# Predictions of a model fitted to DFT for materials that may not exist

Crystal, Functional, Remark, Result
"non-crystalline Fe52Sn18N25H5 (at.%, 2.580 g/cm3)", ML-r2SCAN+rVV10, a learned potential made the glass, Young's modulus (Y) 145 GPa
Re-terminated rhenium diboride-type ReB2 (0001)/Co (0001) interface, ML-r2SCAN+rVV10, this method failed a lab check, ideal work of separation (W_sep) 5.0 J/m^2
Ti2Pd3 on top of ZnS (110), ML-DFT (r2SCAN), -, specific interfacial energy 0.4 J/m^2
interface of AlGaSb (43.75% Al) with AlGaSb (6.25% Al) on a (001) InP0.625Sb0.375 substrate, ML-HSE06 + spin-orbit coupling, this method failed a lab check, conduction band offset ΔE_c (positive if lower in Al0.4375Ga0.5625Sb) -0.3 eV